Properties predicted by machine learning for possibly hypothetical materials (not calculations)

[ML-r2SCAN] Zr3Hf on amorphous ZrO2 with 7 O/nm² between them (remark: a learned potential made the glass): unrelaxed work of separation = 3.3 J/m²
[ML-r2SCAN] Pt3Sc/SiO2 (remark: a learned potential made the glass): unrelaxed work of separation = 1.1 J/m²
[ML-r2SCAN] crystalline W3TaC4/Al2O3 (remark: a learned potential made the glass): unrelaxed work of separation = 1.3 J/m²
[ML-r2SCAN] largely disordered Zn/Al2O3 (remark: a learned potential made the glass): unrelaxed work of separation = 0.8 J/m²
[ML-r2SCAN] crystalline MoWC2/SiO2 (remark: a learned potential made the glass): unrelaxed work of separation = 0.6 J/m²
[ML-r2SCAN] Ru3Bi/SiO2 (remark: a learned potential made the glass): unrelaxed work of separation = 0.0 J/m²
[ML-r2SCAN] largely disordered Zr3Ni on amorphous Al2O3 (remark: a learned potential made the glass): unrelaxed work of separation = 3.9 J/m²
[ML-r2SCAN] RhCa/HfO2 (remark: a learned potential made the glass): unrelaxed work of separation = 2.7 J/m²